Estimated by a model fitted to DFT

ML-predicted HSE06 gives Se on O's site next to Ta on Hf's site in polar orthorhombic HfO2 a stabilization energy of the pair in Se_O(0) + Ta_Hf(-2) → Se_O–Ta_Hf(-2) of 1.04 eV.
estimated HSE06 gives As on the Si sublattice and the B-on-Si substitution side by side in diamond cubic Si an equilibrium binding energy at the valence band's top of 0.37 eV.
ML-predicted HSE06 predicts that Fe on Ga's site next to interstitial Cl in zinc-blende GaAs (space group F-43m) has a pair binding energy at total charge -2 of 0.14 eV.
surrogate HSE06 gives a Si_C substitution beside selenium at a carbon site in 4H-SiC (space group P63mc) a binding energy of the neutral pair of -0.02 eV.
ML-predicted HSE06 predicts that a single Ni interstitial and Ga substituting for N side by side in bulk hexagonal BN has a binding energy evaluated at the conduction band's bottom of 1.31 eV.
ML-predicted HSE06 gives the Sb-on-La substitution directly beside substitutional C on the O site in hexagonal La2O3 (space group P-3m1) a binding energy of the complex formed via C_O(-1) + Sb_La(0) → C_O–Sb_La(-1) of 1.48 eV.
surrogate HSE gives a pair made of interstitial vanadium and a Ti atom occupying a W lattice site in 2H-WSe2 (space group P63/mmc) a binding energy of the complex for Ti(W)^{1-} + vanadium(i)^{2+} ⇌ (Ti(W)–vanadium(i))^{1+} (> 0 is attractive) of 1.32 eV.
estimated HSE06 gives As on Al's site next to a vacancy of O in θ-Al2O3 a Fermi-level-dependent binding energy at mid-gap of 1.99 eV.
estimated HSE06 predicts that a single Be interstitial and a single Sr atom replacing Zr side by side in monoclinic ZrO2 (space group P21/c) has a binding energy of the -2 complex of 0.36 eV.
ML-HSE06 gives the H_i-Na_i pair in rock-salt MgO a binding energy at E_F = the conduction band's bottom of 0.8 eV.
ML-HSE06 predicts that the Nb_Ga substitutional defect immediately neighbouring As at a site normally held by N in wurtzite GaN has a binding energy of the pair in charge state +2 of 0.25 eV.
estimated HSE06 gives the O-on-Ga substitution and the O_In substitutional defect side by side in InGaZnO4 (space group P2/m) (an ordered alloy) a binding energy of the +2 complex of 0.72 eV.